1. amorphous Ag50Al44Zr6 oxide: ML-r2SCAN (remark: a learned potential made the glass) static dielectric constant 12.5